Estimates from a network trained on simulations for possibly hypothetical materials (not calculations):

[ML-r2SCAN+rVV10 with HSE06 band edges] cubic LaZn (110) on top of rhombohedral Y6WO12 (11-20) (remark: this method failed a lab check): n-type barrier height = 0.31 eV
[ML-r2SCAN+rVV10 with HSE06 band edges] P63/mmc Nb2AlC(0001) on P4/mbm KAlF4(102) (remark: this method failed a lab check): n-type barrier height = 2.47 eV
[ML-r2SCAN+rVV10 with HSE06 band edges] cubic Co2FeGa (110) on top of tetragonal ZnSb2O6 (101) (remark: this method failed a lab check): n-type barrier height = -0.16 eV
[ML-r2SCAN+rVV10 with HSE06 band edges] cubic Yb (111) on top of orthorhombic Cd2GeAs4 (100), fit 2 (remark: this method failed a lab check): n-type barrier height = 0.33 eV
[ML-r2SCAN+rVV10 with HSE06 band edges] cubic PrB6 (111) on top of tetragonal Ba2OTe (001) (remark: this method failed a lab check; 4f levels left out): n-type barrier height = 0.82 eV
[ML-r2SCAN+rVV10 with HSE06 band edges] tetragonal ZrS (001) on top of orthorhombic Ca3SiO (100) (remark: this method failed a lab check): n-type barrier height = 0.92 eV
[ML-r2SCAN+rVV10 with HSE06 band edges] hexagonal YbSi2 (10-11) on top of tetragonal Sr4As2O (001) (remark: this method failed a lab check): n-type barrier height = 0.65 eV
[ML-r2SCAN+rVV10 with HSE06 band edges] Fm-3m ScAs(100) on P21/m V2O5(001) (remark: this method failed a lab check): n-type barrier height = 0.31 eV